| formula | symmetry | system | functional | remark | result |
|---|---|---|---|---|---|
| crystalline Ta3YC4 on amorphous ZrO2 with 7 O/nm² between them | - | - | ML-r2SCAN | a learned potential made the glass; this method failed a lab check | Φm,eff 3.6 eV |
| orthorhombic TaVO₅ (100)/orthorhombic AlGaN₂ (100) [wurtzite (11-20)] interface | - | - | ML-r2SCAN+rVV10 with HSE06 band edges | - | ΔEv (film relative to the substrate) -1.8 eV |
| amorphous P13Ge76Te11 | - | - | ML-r2SCAN with HSE06's shift | a learned potential made the glass; this method failed a lab check | estimated Tauc-plot optical bandgap 0.3 eV |
| Sc₄TeS₃Cl₄ | P4/nmm | - | ML-HSE06 | - | estimated band gap Eg 1.4 eV |
| amorphous Sn₀.₇₂Hf₀.₂₈O₂ | - | - | ML-r2SCAN with HSE06's shift | a learned potential made the glass; this method failed a lab check | estimated Tauc-plot optical bandgap 3.0 eV |
| MnCrTeO6 | P21212 | (001) surface | ML-r2SCAN+rVV10 | - | ionization potential (IP) 7.1 eV |
| MnNbAl₁₃ | P1 | - | ML-r2SCAN | - | ΔHf -0.1 eV atom⁻¹ |
| InZrS₂ | P3̄m1 | - | ML-r2SCAN | - | plasma energy ħω_p 4.1 eV |
| TlCu₂AsS₄ | P3₁21 | - | ML-HSE06 | - | ΔHf -0.3 eV atom⁻¹ |
| Na2Ac2Sb2O | I4/mmm | - | ML-r2SCAN | - | ΔHf -1.7 eV atom⁻¹ |
| AlSn3Bi | P21/m | (101) surface | ML-RPBE | - | specific surface energy 0.2 J/m2 |
| NaAgAs2O5F2 | R3 | - | ML-r2SCAN and r2SCAN+rVV10 | - | ε(0) 7 |